A fitted model's guesses for materials that may not exist.

hexagonal PdRh6Si3Sb(0001) surface (space group P-6m2, #187)
functional: ML-RPBE
adsorption energy of CO by RPBE: -1.90 eV

rhombohedral ZrAl8C7(10-14) surface (space group R-3m, #166)
functional: ML-RPBE
adsorption energy of O by RPBE: -0.27 eV

monoclinic La5Au2(110) surface (space group C2/c, #15)
functional: an ML model of the study of adsorption in HSE06+D4 (starting from r²SCAN's structures)
adsorption energy of CH3 by HSE06+D4: -0.12 eV

tetragonal Ni5Zn2Ga(114) surface (space group I4/mmm, #139)
functional: an ML model of the study of adsorption in HSE06+D4 (starting from r²SCAN's structures)
adsorption energy of CO by HSE06+D4: -2.31 eV

hexagonal HfV3S6(10-12) surface (space group P6_322, #182)
functional: ML-r2SCAN meta-GGA
adsorption energy of CO by r2SCAN: -1.40 eV

monoclinic Cu2CdGeTe3S(010) surface (space group Cm, #8)
functional: an ML model of the study of adsorption in HSE06+D4 (starting from r²SCAN+rVV10's structures)
adsorption energy of C by HSE06+D4: 4.56 eV

cubic V3Al(100) surface (space group Pm-3n, #223)
functional: ML-RPBE
adsorption energy of C by RPBE: 0.44 eV

monoclinic Co2BeNb(001) surface (space group C2/m, #12)
functional: an ML model of the study of adsorption in HSE06 (starting from r²SCAN's structures)
adsorption energy of HCOO by HSE06: -2.48 eV